Output of a DFT surrogate for possibly hypothetical materials (not calculations).

When the (101) surface of Mg2HfSn2Se8 [P212121] is calculated with ML-r2SCAN, the γ_surf is 0.3 J m⁻².
We ran ML-r2SCAN on a dilute W solute in Ru [P63/mmc] and found that its solution energy relative to the elemental solute is -0.2 eV.
When Sc3GaB [Pm-3m] is calculated with ML-r2SCAN, the room-temperature resistivity is 100 μΩ·cm.
We ran ML-r2SCAN on SrNiPdGa2 [I-4m2] and found that its room-temperature resistivity is 20 μΩ·cm.
We ran ML-r2SCAN on KIrSb [P4/nmm] and found that its room-temperature resistivity is 44 μΩ·cm.
When Cs3Al3OSe5 [P-1] is calculated with ML-r2SCAN, the modulus of rigidity (G) is 6 GPa.
We ran ML-r2SCAN+rVV10 on melt-quenched amorphous (Ta2O5)0.865(Sc2O3)0.058(MgO)0.077 (remark: a learned potential made the glass) and found that its formation energy per atom is -3.1 eV per atom.
When BaMnAsF [P4/nmm] is calculated with ML-r2SCAN (remark: without LO-TO splitting), the top zone-centre optical mode is 270 cm^-1.
When Se22H16O [P2] is calculated with ML-r2SCAN+rVV10, the valence-band hole effective mass is 4 m_0.
When Sr3IrO6 [C2/m] is calculated with ML-r2SCAN, the predicted energy band gap is 0.8 eV.
When CaPdVAl2 [P4/nmm] is calculated with ML-r2SCAN, the intraband plasma frequency is 3.0 eV.
We ran an ML model of a dielectric-dependent hybrid+SOC on the SrZrxSn1−xO3 (x = 0.75)/KxNa1−xTaO3 (x = 0.5) interface, pseudomorphic on LSAT(001) (remark: this method failed a lab check) and found that its VBO (first layer relative to the second layer) is -0.1 eV.